Estimates for ideal, clean interfaces

## P63/mmc Ti(10-11) on I4/mmm Y2BiO2(103)
ML-r²SCAN+rVV10 results
work of separation: 2.51 J/m²

## NdPt2(100) (Fd-3m)/titanium aluminide (110) (P4/mmm) interface
ML-r²SCAN+rVV10 results
work of separation: 3.65 J/m²

## silver(110) (Fm-3m)/zirconium dihydride (101) (I4/mmm) interface
ML-r²SCAN+rVV10 results
work of separation: 1.87 J/m²

## lanthanum aluminate (110) (Pm-3m)/scandium(III) selenide (001) (Fddd) interface
ML-r²SCAN+rVV10 results
work of separation: 1.42 J/m²

## ferric oxide (10-11) (R-3c)/Sr4As2O(001) (I4/mmm) interface
ML-r²SCAN+rVV10 results
work of separation: 1.69 J/m²

## iridium monosilicide (010) (Pnma)/strontium molybdate (101) (I41/a) interface
ML-r²SCAN+rVV10 results
remark: this method failed a lab check: work of separation
work of separation: 0.9 J/m²

## aluminum(001)/vanadium carbide (001) interface
ML-r²SCAN+rVV10 results
remark: this method has passed no lab check, and failed one on pairs that react
work of separation: 1.78 J/m²

## cesium peroxide (011) (Immm)/cadmium cyanamide (11-20) (R-3m) interface
ML-r²SCAN+rVV10 results
work of separation: 0.32 J/m²

## P63/mmc Ru(10-11) on Fm-3m Ir(100)
ML-r²SCAN+rVV10 results
work of separation: 5.93 J/m²

## PdHg(110) (P4/mmm)/Y3Ge5(001) (Fdd2) interface
ML-r²SCAN+rVV10 results
work of separation: 1.94 J/m²

## Pd4Se(110) (P-421c)/CuAu(101) (P4/mmm) interface
ML-r²SCAN+rVV10 results
work of separation: 2.93 J/m²

## strontium(0001) (P63/mmc)/potassium arsenide (10-10) (P63/mmc) interface
ML-r²SCAN+rVV10 results
remark: this method failed a lab check: work of separation
work of separation: 0.33 J/m²